Estimated by a model fitted to DFT

{"formula": "monoclinic HfO2", "case": "nearest-neighbour pair of F at an interstitial site and the Cu_i defect", "xc": "ML-estimated HSE06", "complex binding energy with E_F at the conduction band's bottom [eV]": 0.22}